Surrogate-model predictions

Task: estimate the estimated r2SCAN+rVV10 result for the C40 NbGe₂(0001)/rhombohedral InF₃(011̄2) interface (remark: this method failed a lab check: work of separation).
Answer: work of separation (WoS) 1.4 J/m^2